Surrogate-model predictions

Within ML-estimated r2SCAN+rVV10, tetragonal FePt(101) covered by hexagonal La<sub>10</sub>Si<sub>8</sub>O<sub>3</sub>(10-10) is found to have a work of separation W<sub>sep</sub> of 2.82 J/m².
Within ML-estimated r2SCAN+rVV10, P6/mmm MgB2(10-10) on Fm-3m LiI(100) (remark: this method failed a lab check: work of separation) is found to have a work of separation W<sub>sep</sub> of 0.63 J/m².
Within ML-estimated r2SCAN+rVV10, trirutile MgSb<sub>2</sub>O<sub>6</sub>(001) covered by orthorhombic GaO<sub>2</sub>H(100) is found to have a work of separation W<sub>sep</sub> of 0.97 J/m².
the interface between Fe(110) and Ti-terminated Ti<sub>5</sub>Si<sub>3</sub>(10−11) (Mn5Si3 type) was studied in ML-estimated r2SCAN+rVV10 (remark: this method has passed no lab check, and failed one on pairs that react), where its work of separation W<sub>sep</sub> equals 4.25 J/m².
the interface between Ga(010) and BeAl<sub>2</sub>O<sub>4</sub>(100) (olivine type) was studied in ML-estimated r2SCAN+rVV10 (remark: this method failed a lab check: a work of adhesion's change between two substrates), where its work of separation W<sub>sep</sub> equals 1.37 J/m².
monoclinic HfZrO<sub>4</sub>(001) [ferroelectric hafnia (100)] covered by cubic MgTe<sub>2</sub>(100) was studied in ML-estimated r2SCAN+rVV10, where its work of separation W<sub>sep</sub> equals 0.8 J/m².
Within ML-estimated r2SCAN+rVV10, cubic V<sub>3</sub>Sb(110) covered by orthorhombic V<sub>3</sub>B<sub>4</sub>(001) is found to have a work of separation W<sub>sep</sub> of 5.97 J/m².
tetragonal NiSi<sub>3</sub>P<sub>4</sub>(100) covered by monoclinic Ga<sub>4</sub>GeO<sub>8</sub>(201) was studied in ML-estimated r2SCAN+rVV10, where its work of separation W<sub>sep</sub> equals 0.92 J/m².
Within ML-estimated r2SCAN+rVV10, cubic K<sub>2</sub>SiF<sub>6</sub>(111) covered by α-AlAsO<sub>4</sub>(0001) is found to have a work of separation W<sub>sep</sub> of 0.6 J/m².
cubic KBr(100) covered by cubic Rb<sub>2</sub>TeCl<sub>6</sub>(100) was studied in ML-estimated r2SCAN+rVV10, where its work of separation W<sub>sep</sub> equals 0.18 J/m².
Within ML-estimated r2SCAN+rVV10, orthorhombic Cu<sub>2</sub>GeTe<sub>3</sub>(010) covered by MAX-phase Ti<sub>2</sub>GaN(10-10) is found to have a work of separation W<sub>sep</sub> of 1.2 J/m².
Fddd TiSi2(010) on Fm-3m Al(110) was studied in ML-estimated r2SCAN+rVV10, where its work of separation W<sub>sep</sub> equals 2.37 J/m².